Crystal & Symmetry & Case & Theory & Remark & Result \\
\hline
VPd2–Si(100) interface & - & - & ML-r2SCAN with HSE06 band edges & this method failed a lab check & n-type Schottky barrier height 0.61 eV \\
Ca2N5NbW (100) & Cmc21 & from the bulk band edges & ML-HSE06 & - & ionization potential 5.10 eV \\
Cu4P3Sr & P42/ncm & - & ML-r2SCAN & - & ρ(300 K) 22.2 uOhm cm \\
81.7TeO2·16Nb2O5·2.4Al2O3 glass & - & - & ML-r2SCAN with HSE06's shift & a learned potential made the glass; this method failed a lab check & predicted Tauc gap energy E_T 3.61 eV \\
CuMoC2O4NH5 & P-1 & (011) surface & ML-r2SCAN & - & surface energy σ 0.19 J m-2 \\
In32Ge15SiS16 & P-4 & - & ML-r2SCANh & - & predicted bandgap 0.92 eV \\
wolframite-type nickel tungstate & - & O vacancy diffusion, ion charge: -2, path: the easiest & ML-r2SCAN+U on a learned potential's paths & - & activation barrier for hopping 1.37 eV \\
K2Ni3TeO8 & P21/c & - & ML-r2SCAN+U and HSE06 & - & ε_inf 4.08 \\